Task: estimate the ML-r2SCAN result for rhombohedral hafnium mercury nitride (Hf3Hg2N2) (space group No. 166).
Answer: reflectance at 450 nm 51.3 %

Task: estimate the ML-r2SCAN result for orthorhombic hafnium phosphide (space group No. 63).
Answer: reflectance at 450 nm 42.4 %